Learned estimates of DFT results for possibly hypothetical materials

compound & space group & system & theory & remark & result \\
\hline
Ag & P6$_3$/mmc & S at infinite dilution & ML-DFT (r2SCAN) & - & ΔH$_{sol}$ (elemental solute reference) 0.35 eV \\
Ba$_4$SiN$_3$ & P6$_3$/mmc & - & ML-DFT (r2SCAN) & - & resistivity ρ at 300 K 105 μΩ·cm \\
cubic Mo$_3$Si (110) on top of tetragonal SnO$_2$ (100) & - & - & ML-r²SCAN+rVV10 with HSE06 band edges & this method failed a lab check & φ$_{Bn}$ -0.43 eV \\
CuLa$_4$O$_8$H$_3$ & Pm & - & ML-DFT (r2SCAN) & - & ΔE$_f$ -2.64 eV/atom \\
CaSe$_3$ bilayer & - & - & ML-r²SCAN+rVV10 & this method failed a lab check & work of adhesion (W$_{ad}$) 0.334 J/m2 \\
interface between Ti$_2$Ga and Si (110), with N segregation & - & - & ML-r²SCAN with HSE06 band edges & this method failed a lab check & φ$_{Bn}$ 0.33 eV \\
Ti$_3$WGa$_4$ & Pmma & neutral W vacancy (V$_{\mathrm{W}}$), W-rich & ML-DFT (r2SCAN) & - & ΔE$_f$ 1.10 eV \\
a-Si$_{0.88}$Zr$_{0.12}$O$_{0.58}$N$_{0.95}$ & - & - & ML-r²SCAN+rVV10 & a learned potential made the glass & mass density 3.20 g/cm3 \\
a-(Ta$_2$O$_5$)$_{0.307}$(HfO$_2$)$_{0.458}$(SiO$_2$)$_{0.235}$ & - & - & ML-r²SCAN+rVV10 & a learned potential made the glass & per-atom formation energy -3.22 eV/atom \\
Sr$_2$ScGaTe$_5$ & Cmc2$_1$ & - & ML-r²SCAN+rVV10 & - & effective mass of electrons 0.32 m_0 \\
Cu (001) bonded to NaTaO$_3$ (120) & - & - & ML-r²SCAN+rVV10 with HSE06 band edges & - & φ$_{Bn}$ 0.11 eV \\
LaZn on ZnO(10-10) & - & - & ML-DFT (r2SCAN) & - & interfacial energy -3.13 J/m2 \\
RuPdPt$_4$ & P4/mmm & - & ML-DFT (r2SCAN) & - & plasma energy 6.40 eV \\
LiCdP(01-11) slab & P-3m1 & - & ML-DFT (r2SCAN) & - & γ$_{surf}$ 0.49 J/m2 \\
Ca$_{0.5}$Pb$_{0.5}$Sn$_{0.75}$Ti$_{0.25}$O$_3$/BaSnO$_3$, strained to NaTaO$_3$ (001) & - & - & an ML model of a dielectric-dependent hybrid+SOC & this method failed a lab check & conduction band offset ΔE$_c$ (positive if lower in Ca$_{0.5}$Pb$_{0.5}$Sn$_{0.75}$Ti$_{0.25}$O$_3$) -1.62 eV \\
MgGa$_2$N$_2$(11-28) slab & P6$_3$/mmc & from the bulk band edges & ML-DFT (r2SCAN) & - & ionization potential (IP) 3.82 eV \\
AuAl$_2$ (111) contact to single-layer antimonene & - & - & ML-r²SCAN+rVV10 & - & unrelaxed work of adhesion 0.87 J/m2 \\
amorphous TaYO$_4$/InP & - & - & ML-r²SCAN with hybrid band edges & a learned potential made the glass; this method failed a lab check & electron injection barrier 2.29 eV \\
amorphous Sc44Ta38Bi18 oxide & - & - & ML-r²SCAN with HSE06's shift & a learned potential made the glass; this method failed a lab check & estimated Tauc-plot optical bandgap 4.34 eV \\
LiGa$_2$AsS$_2$(0 0 1) slab & I-4m2 & - & ML-DFT (r2SCAN) & - & ionization potential (IP) 4.01 eV \\
Ga$_4$GeH$_4$C$_{16}$ & Amm2 & - & ML-r²SCAN+rVV10 & - & modulus of rigidity (G) 51 GPa \\
SrYb2Cu2ZnSi3 & Cmcm & (334) surface & ML-DFT-LDA & - & vacuum work function 3.80 eV \\
YGa2 on InP(110) & - & - & ML-r²SCAN with HSE06 band edges & this method failed a lab check & φ$_{Bn}$ 0.18 eV \\
interface between RhO$_2$ and c-BN (001) & - & - & ML-r²SCAN with HSE06 band edges & this method failed a lab check & φ$_{Bn}$ 4.38 eV \\